Machine-learning estimates, not calculations

ML-r2SCAN+rVV10 gives a film of cubic V3Sb(111) on trigonal MgAl2C2(0001) (remark: this method failed a lab check: work of separation) a work of separation of 2.9 J/m2.
ML-r2SCAN+rVV10 predicts that a film of B2 ErMg(110) on ferroelectric orthorhombic HfO2(100) (remark: this method failed a lab check: work of separation) has a work of separation of 2 J/m2.
ML-r2SCAN+rVV10 gives a film of L12 CuAu3(110) on antiperovskite Ti3InN(100) a work of separation of 3.1 J/m2.
ML-r2SCAN+rVV10 predicts that a film of MoSi2-type TaNi2(001) on fcc Ag(110) has a work of separation of 2.9 J/m2.
ML-r2SCAN+rVV10 predicts that I4/mcm Hf2Ge(112) on P-6m2 InSe(0001) (remark: this method failed a lab check: work of separation) has a work of separation of 1.8 J/m2.
ML-r2SCAN+rVV10 predicts that Pd(111) on HfSi2(101) (C49 structure) (remark: this method has passed no lab check, and failed one on pairs that react) has a work of separation of 4.2 J/m2.
ML-r2SCAN+rVV10 predicts that a film of bcc Mo(100) on hexagonal TaSi2(10-10) has a work of separation of 5 J/m2.
ML-r2SCAN+rVV10 gives a film of cubic LaPt2(111) on fcc Al(111) a work of separation of 2.9 J/m2.